Estimated by a model fitted to DFT

crystal & space group & case & functional & remark & result \\
\hline
zircon-type ZrSiO4 & - & Lu substituting for Zr beside substitutional C on the O sublattice & surrogate HSE06 & shallow levels aren't counted & +1/0 transition level relative to the CBM (downward) 3.27 eV \\
corundum (Al2O3) & - & As_O substitutional defect as a nearest neighbour of substitutional Ti on the Al site & surrogate HSE06 & - & charge-conserving binding energy for As_O(+2) + Ti_Al(+1) → As_O–Ti_Al(+3) -0.29 eV \\
wurtzite AlN & - & first-neighbour pair formed by O occupying one N site and O on the N sublattice & ML-predicted HSE06 & - & binding energy when E_F lies at the conduction band's bottom 0.33 eV \\
cuprite Cu2O & - & C_O-Cl_O pair & ML-estimated HSE06 & shallow levels aren't counted & position of the +1/0 level above the VBM 0.51 eV \\
α-quartz SiO2 & - & arsenic on the silicon site next to rhenium substituting for silicon & ML-estimated HSE06 & - & pair binding energy for a Fermi level at mid-gap 0.9 eV \\
WSe2 & P63/mmc & Bi migration by the interstitial mechanism, bulk 2H, charge -1 & estimated r2SCAN & - & migration barrier 1.36 eV \\
silicon & - & Cu_i-H_i pair & surrogate HSE06 & - & binding energy with pair and constituents neutral 1.68 eV \\
4H-SiC & - & W_Si substitutional defect and the O-on-C substitution side by side & ML-HSE06 & - & complex binding energy with E_F at the conduction band's bottom 1.89 eV \\